amorphous Al₂O₃ with a crystalline HfMg overlayer; ML-DFT-r2SCAN (remark: a learned potential made the glass); unrelaxed interfacial separation energy per unit area 3.16 J m-2
TaBa on amorphous HfO2; ML-DFT-r2SCAN (remark: a learned potential made the glass); unrelaxed interfacial separation energy per unit area 2.30 J m-2
amorphous ZrO₂ with a Ga₃Ni overlayer, with 2 O/nm² at the interface; ML-DFT-r2SCAN (remark: a learned potential made the glass); unrelaxed interfacial separation energy per unit area 1.74 J m-2
amorphous Al₂O₃ with a NbNi overlayer, with 2 O/nm² at the interface; ML-DFT-r2SCAN (remark: a learned potential made the glass); unrelaxed interfacial separation energy per unit area 2.49 J m-2
amorphous SiO₂ with a Co₃Mo overlayer; ML-DFT-r2SCAN (remark: a learned potential made the glass); unrelaxed interfacial separation energy per unit area 1.10 J m-2
amorphous HfO₂ with a crystalline NbWC₂ overlayer; ML-DFT-r2SCAN (remark: a learned potential made the glass); unrelaxed interfacial separation energy per unit area 1.55 J m-2
amorphous Al₂O₃ with an Au₃Ag overlayer, with 7 O/nm² at the interface; ML-DFT-r2SCAN (remark: a learned potential made the glass); unrelaxed interfacial separation energy per unit area 2.42 J m-2
Sc3Zr on amorphous ZrO2; ML-DFT-r2SCAN (remark: a learned potential made the glass); unrelaxed interfacial separation energy per unit area 4.89 J m-2
amorphous Al₂O₃ with a largely disordered LaRe overlayer, with 2 O/nm² at the interface; ML-DFT-r2SCAN (remark: a learned potential made the glass); unrelaxed interfacial separation energy per unit area 3.39 J m-2
amorphous Al₂O₃ with a largely disordered Y overlayer; ML-DFT-r2SCAN (remark: a learned potential made the glass); unrelaxed interfacial separation energy per unit area 4.57 J m-2
amorphous ZrO₂ with a PbPt overlayer, with 4.5 O/nm² at the interface; ML-DFT-r2SCAN (remark: a learned potential made the glass); unrelaxed interfacial separation energy per unit area 2.16 J m-2
amorphous HfO₂ with a crystalline NbTaN₂ overlayer, with 2 O/nm² at the interface; ML-DFT-r2SCAN (remark: a learned potential made the glass); unrelaxed interfacial separation energy per unit area 4.07 J m-2
amorphous Al₂O₃ with a HfIn overlayer; ML-DFT-r2SCAN (remark: a learned potential made the glass); unrelaxed interfacial separation energy per unit area 1.06 J m-2
amorphous SiO₂ with an Au₃Ba overlayer; ML-DFT-r2SCAN (remark: a learned potential made the glass); unrelaxed interfacial separation energy per unit area 1.19 J m-2
largely disordered AlIr on amorphous ZrO2; ML-DFT-r2SCAN (remark: a learned potential made the glass); unrelaxed interfacial separation energy per unit area 3.27 J m-2
largely disordered Sc3Pt on amorphous HfSiO4 with 7 O/nm² between them; ML-DFT-r2SCAN (remark: a learned potential made the glass); unrelaxed interfacial separation energy per unit area 2.77 J m-2
amorphous HfO₂ with a largely disordered SrTa overlayer; ML-DFT-r2SCAN (remark: a learned potential made the glass); unrelaxed interfacial separation energy per unit area 3.20 J m-2
Ru3Ta on amorphous HfSiO4 with 2 O/nm² between them; ML-DFT-r2SCAN (remark: a learned potential made the glass); unrelaxed interfacial separation energy per unit area 1.51 J m-2
amorphous HfO₂ with a largely disordered LaMn overlayer; ML-DFT-r2SCAN (remark: a learned potential made the glass); unrelaxed interfacial separation energy per unit area 3.40 J m-2
amorphous SiO₂ with a Nb₃Ir overlayer; ML-DFT-r2SCAN (remark: a learned potential made the glass); unrelaxed interfacial separation energy per unit area 2.04 J m-2
amorphous Al₂O₃ with an OsTi overlayer; ML-DFT-r2SCAN (remark: a learned potential made the glass); unrelaxed interfacial separation energy per unit area 3.05 J m-2
crystalline Ni3Au on amorphous HfSiO4; ML-DFT-r2SCAN (remark: a learned potential made the glass); unrelaxed interfacial separation energy per unit area 0.65 J m-2
amorphous HfO₂ with a crystalline Ta₃ZrC₄ overlayer; ML-DFT-r2SCAN (remark: a learned potential made the glass); unrelaxed interfacial separation energy per unit area 1.91 J m-2
Zn3Au on amorphous HfO2; ML-DFT-r2SCAN (remark: a learned potential made the glass); unrelaxed interfacial separation energy per unit area 0.98 J m-2